{"formula": "Fe11Ge5", "sg": "P4/mmm", "case": "(113) surface", "xc": "ML-RPBE", "sulfur adsorption energy calculated with the RPBE functional [eV]": -1.8}
{"formula": "Mg₃CrPd₁₂", "sg": "P4/mmm", "xc": "ML-r²SCAN", "plasma frequency [eV]": 3.7}